Estimated by a model fitted to DFT

With surrogate HSE06, we obtain for Sb on Ga's site next to interstitial F in wurtzite GaN in P63mc a binding energy Eb (positive if bound) for EF at midgap of 1.06 eV.

With surrogate HSE06, we obtain for substitutional calcium on the zinc site paired with substitutional titanium on the zinc site (Ca_{Zn}–Ti_{Zn}) in zinc-blende ZnS in F-43m, #216 a binding energy Eb (positive if bound) for Ca_{Zn}^{0} + Ti_{Zn}^{+2} ⇌ (Ca_{Zn}–Ti_{Zn})^{+2} of 0.16 eV.

With ML-predicted HSE06, we obtain for substitutional gallium on the silicon site paired with substitutional lithium on the silicon site (Ga_{Si}–Li_{Si}) in low quartz (silica) a binding energy Eb (positive if bound) for Ga_{Si}^{-1} + Li_{Si}^{0} ⇌ (Ga_{Si}–Li_{Si})^{-1} of 1.31 eV.

Calculations on Lu on Hf's site next to interstitial Co in monoclinic HfO2 in P21/c with surrogate HSE06 yield a binding energy Eb (positive if bound) for neutral defects of 4.03 eV.

With ML-HSE06, we obtain for substitutional boron on the silicon site paired with substitutional tin on the carbon site (B_{Si}–Sn_{C}) in 3C-silicon carbide a binding energy Eb (positive if bound) for B_{Si}^{-1} + Sn_{C}^{0} ⇌ (B_{Si}–Sn_{C})^{-1} of 1.46 eV.

With ML-HSE06, we obtain for Mg on Ga's site next to interstitial Co in zinc-blende GaAs in F-43m a binding energy Eb (positive if bound) for Mg_{Ga}^{-1} + Co_{i}^{+1} ⇌ (Mg_{Ga}–Co_{i})^{0} of 0.47 eV.

With ML-estimated HSE06, we obtain for Ga on N's site next to a vacancy of Al in wurtzite AlN in P63mc a binding energy Eb (positive if bound) for Ga_{N}^{+1} + Vac_{Al}^{-1} ⇌ (Ga_{N}–Vac_{Al})^{0} of 6.09 eV.

With ML-predicted HSE06, we obtain for substitutional barium on the gallium site paired with substitutional sulfur on the oxygen site (Ba_{Ga}–S_{O}) in beta-gallium(III) oxide a binding energy Eb (positive if bound) for Fermi level at the host's own trapped hole's level of 1.52 eV.

With ML-predicted HSE06, we obtain for Ca on In's site next to interstitial vanadium (V, which isn't a vacancy) in bixbyite In2O3 in Ia-3 a binding energy Eb (positive if bound) for Ca_{In}^{-1} + vanadium_{i}^{+3} ⇌ (Ca_{In}–vanadium_{i})^{+2} of 1.64 eV.

Calculations on K on La's site next to Mo on La's site in rhombohedral LaAlO3 in R-3c with ML-estimated HSE06 yield a binding energy Eb (positive if bound) for EF at the VBM of 0.26 eV.

Calculations on substitutional boron on the aluminum site paired with substitutional hafnium on the aluminum site (B_{Al}–Hf_{Al}) in theta-aluminum oxide in C2/m, #12 with ML-HSE06 yield a binding energy Eb (positive if bound) for B_{Al}^{0} + Hf_{Al}^{-1} ⇌ (B_{Al}–Hf_{Al})^{-1} of 0.77 eV.

Calculations on substitutional arsenic on the oxygen site paired with substitutional gallium on the germanium site (As_{O}–Ga_{Ge}) in argutite (germania) with ML-HSE06 yield a binding energy Eb (positive if bound) for As_{O}^{+5} + Ga_{Ge}^{-1} ⇌ (As_{O}–Ga_{Ge})^{+4} of 2.61 eV.

With surrogate HSE06, we obtain for Sc on Mg's site next to interstitial C in MgO in Fm-3m a binding energy Eb (positive if bound) for Sc_{Mg}^{+1} + C_{i}^{+1} ⇌ (Sc_{Mg}–C_{i})^{+2} of -0.37 eV.

With ML-estimated HSE06, we obtain for Mg on Si's site next to interstitial Cr in Si2N2O in Cmc21 a binding energy Eb (positive if bound) for Mg_{Si}^{-1} + Cr_{i}^{+1} ⇌ (Mg_{Si}–Cr_{i})^{0} of 2.9 eV.

With ML-HSE06, we obtain for substitutional beryllium on the hafnium site paired with the oxygen self-interstitial (Be_{Hf}–O_{i}) in ordered Hf0.5Zr0.5O2 in Pc, #7 (ordered alloy) a binding energy Eb (positive if bound) for Fermi level at the host's own trapped hole's level of 0.85 eV.

Calculations on a substitutional hydrogen impurity paired with a lithium interstitial defect (H_{C}–Li_{i}) in cubic diamond (carbon) with ML-estimated HSE06 yield a binding energy Eb (positive if bound) for EF at the CBM of 4.59 eV.